Estimated by a model fitted to DFT

Task: estimate the ML-estimated HSE06 result for a complex of substitutional C on the Zn sublattice and a Mg_Zn substitution in wurtzite ZnO (P63mc) (remark: shallow levels aren't counted).
Answer: +2/0 ionization level above the VBM 2.24 eV

Task: estimate the estimated HSE06 result for the Ba_Hf-Sr_Hf complex in monoclinic HfO2 (remark: shallow levels aren't counted).
Answer: ε(-2/-4) − E_V 2.27 eV

Task: estimate the estimated HSE06 result for the nearest-neighbour pair of a single Se atom replacing O and Al at a site normally held by Si in α-quartz SiO2 (remark: shallow levels aren't counted).
Answer: ε(+1/0) referenced to the valence band edge 2.07 eV

Task: estimate the ML-predicted HSE06 result for a complex of C in place of one O atom and a vacant In site in cubic In2O3 (remark: shallow levels aren't counted).
Answer: ε(+5/+3) above the valence band maximum 1.32 eV

Q: What does estimated HSE06 give for the C_O-V_O complex in C-type Sc2O3 (remark: shallow levels aren't counted)?
A: The thermodynamic +2/+1 level above the valence band is 2.75 eV.

Task: estimate the surrogate HSE06 result for interstitial K with a single Ta atom replacing Ga as its nearest neighbour in beta-Ga2O3 (C2/m) (remark: shallow levels aren't counted).
Answer: position of the +3/+2 level above the VBM 2.97 eV

Q: What does ML-HSE06 give for substitutional Sn on the Si site with a single C atom replacing Si as its nearest neighbour in β-Si3N4 (remark: shallow levels aren't counted)?
A: The transition level above valence band (-2/-4) is 4.82 eV.

Task: estimate the ML-HSE06 result for an extra Cr atom between lattice sites and Zn at a site normally held by Al on neighbouring sites in theta-Al2O3 (remark: shallow levels aren't counted).
Answer: ε(+1/0) above the valence band maximum 3.3 eV

Task: estimate the ML-HSE06 result for Mn replacing a Si atom next to interstitial Co in silicon (remark: shallow levels aren't counted).
Answer: transition level above valence band (+1/0) 0.5 eV

Q: What does ML-estimated HSE06 give for Al on the Si sublattice adjacent to interstitial C in HfSiO4 (I41/amd) (remark: shallow levels aren't counted)?
A: The ε(0/-1) referenced to the valence band edge is 4.01 eV.

Q: What does surrogate HSE06 hybrid DFT give for a defect pair of Ga incorporated on the La sublattice and an interstitial vanadium atom in rhombohedral lanthanum aluminate (remark: shallow levels aren't counted)?
A: The (+/0) charge transition level above the VBM is 3.99 eV.

Task: estimate the surrogate HSE06 result for the 1NN complex of one F atom in an interstitial position with Si occupying one N site in wurtzite GaN (remark: shallow levels aren't counted).
Answer: thermodynamic -1/-2 level above the valence band 2.34 eV